According to ML-r2SCAN, quasi-harmonic to first order, ZrTi$_3$N$_4$ in Cmmm has an α$_V$/3 at 300 K (r2SCAN) of 7.5 10⁻⁶/K.